# A fitted model's guesses for real and hypothetical materials (not calculations)

When a Pm$\bar{3}$m HoTl(110)/P6$_{3}$/mmc WS$_{2}$(0001) Schottky contact is calculated with ML-r2SCAN+rVV10 with HSE06 band edges (remark: this method failed a lab check; 4f levels left out), the Schottky barrier Φ$_{n}$ is 0.43 eV. When tetragonal La$_{2}$Ni$_{4}$InAs$_{3}$ (#115) is calculated with ML-DFT (r2SCAN), the G is 51 GPa. We ran ML-DFT (r2SCAN) on a cubic Rh$_{2}$NbAl(110) slab (#225) and found that its r²SCAN adsorption energy of F is -1.79 eV. We ran ML-r2SCAN+rVV10 on a-Sn$_{53}$As$_{47}$ (at.%) (remark: a learned potential made the glass) and found that its E-modulus is 45.0 GPa. We ran ML-r2SCAN+rVV10 on a tetragonal CaCdTe$_{2}$(110) slab (#122) and found that its VBM depth below vacuum is 5.72 eV. We ran ML-DFT (r2SCAN) on triclinic Zn$_{18}$IrW$_{17}$N$_{36}$ (#1) and found that its G is 114 GPa. When a hexagonal ZrVFe$_{6}$(10$\bar{1}$1) slab (#194) is calculated with ML-DFT (r2SCAN), the surface energy per unit area is 2.45 J/m². When β-Ga$_{2}$O$_{3}$/β-Al$_{1.5}$In$_{0.5}$O$_{3}$ on a ($\bar{2}$01) β-Al$_{1.25}$In$_{0.5}$Ga$_{0.25}$O$_{3}$ substrate is calculated with an ML model of a dielectric-dependent hybrid with spin–orbit coupling (remark: this method failed a lab check), the conduction band lineup (β-Al$_{1.5}$In$_{0.5}$O$_{3}$ measured from β-Ga$_{2}$O$_{3}$) is 1.05 eV. When trigonal AgCrSe$_{2}$ (#164) is calculated with ML-DFT (r2SCAN), the static ε$_{r}$ is 22.9. When a cubic Ti$_{3}$ScN$_{4}$(310) slab (#221) is calculated with ML-DFT (r2SCAN), the surface energy per unit area is 1.91 J/m². When rhombohedral Rb$_{3}$ZnSb$_{2}$O$_{6}$F$_{10}$ (#146) is calculated with ML-r2SCAN+rVV10, the hole mass is 34 m₀. When a neutral Mg-site vacancy (VMg) in tetragonal MgAs$_{2}$ (#92) (Mg-rich conditions) is calculated with ML-DFT (r2SCAN), the formation enthalpy is 3.76 eV. When Pmn2$_{1}$ Ag$_{3}$PSe$_{4}$(010) covered by Fm$\bar{3}$m MgO(100) is calculated with ML-r2SCAN+rVV10 (remark: this method failed a lab check), the work of separation W$_{sep}$ is 0.35 J/m². When monoclinic C$_{14}$H$_{16}$N$_{2}$O$_{6}$S$_{2}$ (#14) is calculated with ML-r2SCAN+rVV10, the predicted band gap is 2.84 eV. We ran ML-DFT (r2SCAN) on a rhombohedral CuHg$_{4}$(10$\bar{1}$7) slab (#166) and found that its WF is 4.15 eV. We ran ML-DFT (r2SCAN) on a dilute Rh solute in La (P63/mmc) and found that its E$_{sol}$ relative to the pure solute element is -0.70 eV.